Crystal & Space group & Method & Isotope-pure κ$_{ph}$ at T = 300 K, averaged over directions (BTE, r2SCAN) [W m⁻¹ K⁻¹] \\
\hline
YSbO4 & P21/c & ML-r²SCAN & 6.2 \\